Learned estimates of DFT results for real and hypothetical materials (not simulated directly)

[ML-r2SCAN meta-GGA] Li₂Pb(OH)₆ (P2₁/c) (remark: without LO-TO splitting): highest zone-center phonon frequency = 3649 cm-1
[ML-r²SCAN+rVV10] Cu₂AuAsS₄(1 1 0) surface (I4̄2m): surface energy = 0.44 J/m2
[ML-r2SCAN meta-GGA] Na₄LiFeO₄ (Pbca): shear modulus = 31.6 GPa
[ML-r²SCAN+rVV10] fcc Cu(111)/trigonal SrMg₂Sb₂(0001) interface (remark: this method failed a lab check): work of separation = 1.47 J/m²
[an ML model of the study of adsorption in HSE06 (starting from r²SCAN's structures)] SrCu₉Ga₄(101̄1) surface (R3̄m): adsorption energy of S by HSE06 = -1.99 eV
[ML-r2SCAN meta-GGA] Zr3Cu4Si2 on BeTe(001): interface energy = 0.61 J/m²
[ML-r2SCAN meta-GGA] Zr₅Sn₃Ge (P6₃/mcm) (remark: without LO-TO splitting): highest zone-center phonon frequency = 281 cm-1
[ML-r²SCAN+rVV10 with HSE06 band edges] WSSe monolayer (S side down) supported on Pd(100) (remark: this method failed a lab check): electron barrier = 0.91 eV